Estimates from a network trained on simulations for possibly hypothetical materials (not calculations)

Crystal, Functional, Interfacial dipole shift [eV]
P63/mmc CuS(0001) on P-3m1 SrMg2As2(0001), ML-r²SCAN+rVV10, 0.50
Mo2GaC(0001) on top of GeS(001), ML-r²SCAN+rVV10, 0.54
F-43m GaAs(110) on P21/c La2SiO5(100), ML-r²SCAN+rVV10, 2.02
Fe(110) on top of Bi2Te3(0001), ML-r²SCAN+rVV10, 0.54
ZnSiAs2(110) on top of YSF(0001), ML-r²SCAN+rVV10, -0.07
Pt(110) on top of CaTiO3(001), ML-r²SCAN+rVV10, 1.16
Ni2Ge(101) on top of InSbS3(001), ML-r²SCAN+rVV10, 0.07
Nb2Se9(001) on top of B4C(010), ML-r²SCAN+rVV10, 0.73
BaSe(100) on top of BeSiN2(010), ML-r²SCAN+rVV10, -1.64
CaF2(110) on top of Bi12SiO20(110), ML-r²SCAN+rVV10, -0.60
"Pbam Bi2Al4O9(010) on P21/m Bi2In4S9(101), fit 2", ML-r²SCAN+rVV10, -0.51
BaO(100) on top of ZrSiO4(110), ML-r²SCAN+rVV10, -2.05
Pt(100) on top of cubic GeTe(110), ML-r²SCAN+rVV10, 1.08
I4/mcm Zr2Ni(101) on P63/m Si3N4(0001), ML-r²SCAN+rVV10, -1.21
LuNbO4(010) on top of Mg3Nb6O11(0001), ML-r²SCAN+rVV10, 0.55
ThO2(110) on top of Y2SiO5(10-1), ML-r²SCAN+rVV10, -1.92
Fm-3m Al(100) on P4/nmm NdSF(001), ML-r²SCAN+rVV10, -0.32
Fm-3m Al(100) on P42/mnm MgF2(100), ML-r²SCAN+rVV10, 0.09
CrB(111) on top of MgH2(100), ML-r²SCAN+rVV10, 1.08
Zn2V2O7(111) on top of InGaAs2(001) [zincblende (100)], ML-r²SCAN+rVV10, 0.64
SrBi2O4(100) on top of c-BN(100), ML-r²SCAN+rVV10, -2.62
Fm-3m Na2O(110) on P-3m1 Ho2O2Se(01-11), ML-r²SCAN+rVV10, -2.10
Nb2GaC(10-10) on top of GdScO3(001), ML-r²SCAN+rVV10, 1.06
ZnSnAs2(101) on top of AlGaAs2(100) [zincblende (110)], ML-r²SCAN+rVV10, -0.06
Al(110) on top of FeP2(001), ML-r²SCAN+rVV10, -0.85
Pm-3n V3Si(100) on P21/m TiS3(10-1), ML-r²SCAN+rVV10, -0.97
Pm-3m SrTiO3(100) on Pm-3m TlCl(100), ML-r²SCAN+rVV10, 0.53
tetragonal GeO2(100) on top of hexagonal GaN(10-10), ML-r²SCAN+rVV10, 1.04
I-4 BAsO4(100) on R3m BaTiO3(11-20), ML-r²SCAN+rVV10, 2.35
Sc2Si2O7(110) on top of hexagonal BN(0001), ML-r²SCAN+rVV10, 0.17
Re(10-10) on top of BiSe2(100), ML-r²SCAN+rVV10, -0.49
Fm-3m Co2MnSi(111) on P63/mmc MoSe2(0001), ML-r²SCAN+rVV10, -0.48